Estimated by a model fitted to DFT

crystal & functional & remark & work of separation W_sep [J m⁻²] \\
\hline
cubic CdSe(110) with an orthorhombic FeAl3Si2(001) overlayer & surrogate r2SCAN+rVV10 & this method failed a lab check: work of separation & 1.26 \\
hexagonal Zr(0001) with an orthorhombic PtGe(001) overlayer & surrogate r2SCAN+rVV10 & - & 3.77 \\
orthorhombic YGe(001) with a hexagonal HfB2(11-20) overlayer & surrogate r2SCAN+rVV10 & - & 2.75 \\
Fm-3m InTe(111) on P-3m1 Ag2BaS2(0001) & surrogate r2SCAN+rVV10 & this method failed a lab check: work of separation & 0.78 \\
Fm-3m Pt(111) on Pm-3m PrB6(111) & surrogate r2SCAN+rVV10 & - & 3.35 \\
cubic YAg(111) with a monoclinic TaAs2(10-1) overlayer & surrogate r2SCAN+rVV10 & - & 2.61 \\
K(110) on SnO2(110) (rutile structure) & surrogate r2SCAN+rVV10 & this method failed a lab check: a work of adhesion's change between two substrates & 1.47 \\
Sc(0001)/LaScO3(100) stack & surrogate r2SCAN+rVV10 & this method failed a lab check: a work of adhesion's change between two substrates & 2.18 \\
P-3m1 Ta2C(01-11) on I4/m Hf5Te4(110) & surrogate r2SCAN+rVV10 & - & 1.96 \\
Fm-3m Cu(100) on Pnnm InS(100) & surrogate r2SCAN+rVV10 & this method failed a lab check: work of separation & 1.24 \\
rhombohedral Ba3P2O8(0001) with a cubic ThRh3(111) overlayer & surrogate r2SCAN+rVV10 & this method failed a lab check: work of separation & 1 \\
Re(0001)/baddeleyite-type HfO2(001) stack & surrogate r2SCAN+rVV10 & this method failed a lab check: a work of adhesion's change between two substrates & 1.6 \\
Fm-3m Cu(110) on P21/m HfSe3(101) & surrogate r2SCAN+rVV10 & this method failed a lab check: work of separation & 1.79 \\
cubic YbPd(110) with a cubic NdPt2(110) overlayer & surrogate r2SCAN+rVV10 & - & 2.64 \\
orthorhombic InPO4(001) with a rhombohedral CaSnO3(10-14) overlayer & surrogate r2SCAN+rVV10 & - & 1.7 \\
rhombohedral GaF3(01-12) with a rhombohedral B6P(10-11) overlayer & surrogate r2SCAN+rVV10 & - & 2.16 \\
rhombohedral GaF3(01-12) with a rhombohedral Fe2O3(01-12) overlayer & surrogate r2SCAN+rVV10 & - & 1.34 \\
orthorhombic GdAlO3(110) with a rhombohedral PdCoO2(0001) overlayer & surrogate r2SCAN+rVV10 & this method failed a lab check: work of separation & 2.28 \\
P63/mmc Zr(10-11) on R-3c InF3(10-14) & surrogate r2SCAN+rVV10 & this method failed a lab check: work of separation & 3.94 \\
cubic Mg2GeO4(111) with a rhombohedral B6P(01-12) overlayer & surrogate r2SCAN+rVV10 & - & 3.52 \\
trigonal TiSe2(0001) with a cubic GdSb(100) overlayer & surrogate r2SCAN+rVV10 & - & 1.22 \\
cubic K2SiF6(111) with an orthorhombic BaTiO3(010) overlayer & surrogate r2SCAN+rVV10 & - & 0.31 \\
cubic Co2MnSn(111) with an orthorhombic ScGe(001) overlayer & surrogate r2SCAN+rVV10 & - & 3.53 \\
monoclinic As2S3(010) with a tetragonal MoSi2(101) overlayer & surrogate r2SCAN+rVV10 & this method failed a lab check: work of separation & 1.27 \\